{"compound": "Pt5Al3C4", "space_group": "P4/mbm", "method": "ML-DFT (r2SCAN)", "zero-point energy correction [meV per atom]": 62.3}
{"compound": "BaW(PO4)2", "space_group": "C2/m", "method": "ML-r2SCAN+U", "density ρ [g/cc]": 4.85}
{"compound": "amorphous (Nb2O5)0.587(ZrO2)0.349(HfO2)0.063", "method": "ML-r2SCAN with HSE06's shift", "remark": "a learned potential made the glass; this method failed a lab check", "refractive index at 633 nm": 2.163}
{"compound": "WMoSe4", "space_group": "Cmm2", "system": "Se vacancy, in the growth that favours it most", "method": "ML-r2SCAN+rVV10 with HSE06 band edges", "remark": "further charges may be stable", "E_f(q = 0, E_F = E_VBM) [eV]": 2.00}
{"compound": "Sr2NiSb2", "space_group": "C2/m", "method": "ML-DFT (r2SCAN)", "bulk modulus (K) [GPa]": 46}
{"compound": "Ti3Ru2", "space_group": "P4/mmm", "method": "ML-DFT (r2SCAN)", "lowest plasmon frequency [eV]": 10.5}
{"compound": "Ta5Zn8Au6", "space_group": "Pbca", "method": "ML-DFT (r2SCAN)", "interband ε_2 at 3 eV": 14.4}
{"compound": "LuZr7Sb2N4", "space_group": "Pnnm", "method": "ML-DFT (r2SCAN)", "C66 [GPa]": 88.0}
{"compound": "ZrSi(001) (Cmcm)/SrAgP(10-10) (P63/mmc) interface", "method": "ML-r2SCAN+rVV10 with HSE06 band edges", "remark": "this method failed a lab check", "E_F − E_v at the interface [eV]": 0.07}
{"compound": "NaTlO2", "space_group": "R-3m", "method": "ML-hybrid DFT (HSE06)", "index of refraction": 2.09}
{"compound": "Sc2CoNiSb", "space_group": "P-6m2", "method": "ML-DFT (r2SCAN)", "reflectance at the dip minimum [%]": 45.9}
{"compound": "LiPdZr2F11(10-1)", "space_group": "C2/m", "system": "from the bulk band edges", "method": "ML-hybrid DFT (HSE06)", "electron affinity (EA) [eV]": 5.35}
{"compound": "Mg3Mn4In3Bi36", "space_group": "P63mc", "method": "ML-DFT (r2SCAN)", "interband ε_2 at 3 eV": 14.8}
{"compound": "NaAgO4F6", "space_group": "R-3m", "method": "ML-r2SCAN+rVV10", "electron DOS effective mass [mₑ]": 5.2}
{"compound": "TiAl14", "space_group": "P42/mnm", "method": "ML-DFT (r2SCAN)", "hyperbolic window width [eV]": 0.000}
{"compound": "Ag2GeTeS2", "space_group": "Imm2", "method": "ML-r2SCAN and r2SCAN+rVV10", "reflectance in the transparent region below the gap": 0.255}